Estimates, from a fitted model

Columns: ML-estimated band gap [electron volts]; ML-estimated Debye temperature θ_D [K]
CoRbSe2: 0.94, 200
C0.04B0.96Br3: 4.32, 110
Dy3IrBr3 (I4132): 0.89, 180
Tl0.3Ag0.7BiSeS: 0.58, 170
Ba3N2: 0.82, 160
ZnW0.64Mo0.36O4 (P2/c, no. 13): 3.27, 380
Br9Rb3Y2: 4.94, 140
CsDy2LiS4: 3.44, 270
Ir0.03Ru0.97S1.92: 1.38, 540
NaO12Sb3Se2: 4.09, 320
Mo0.26W0.74S1.76Se0.24: 1.93, 280
Cu7FGeSe5 (F-43m, no. 216): 1.28, 220
K2TeBr0.25I5.75: 1.42, 110
SrHgGe0.75Sn0.25S4: 2.86, 220
Cu2ZnSn0.93Ge0.07O4: 1.62, 360
BaSb: 0.49, 180
Be2La2O7Ti: 3.95, 510
Zr0.97Hf0.03TaN3: 1.64, 530
Tb2As6Ru3O24: 1.95, 390
Sr2Ba0.02Mn0.98Ge2S6O: 3.19, 270
KCdBr2Cl: 4.25, 170
InGeS3 (P-31m): 2.17, 230
Cl2O (Pmmm, no. 47): 2.75, 160
AgAl5Se8 (Fd-3m): 2.58, 240
Ca5O26Sb14: 3.28, 260
Ag2Ga2In2Se7: 1.61, 190
Cd4As2S: 0.59, 190
S6Sn2Zr (P-31m, no. 162): 1.80, 250
RbGa0.03Yb0.97S2: 2.74, 240
Ag2BaGeNa2Se5: 1.85, 190
ZnAl1.04In0.96Se4: 2.55, 240
Er3LaS6 (Cmc21, no. 36): 2.39, 280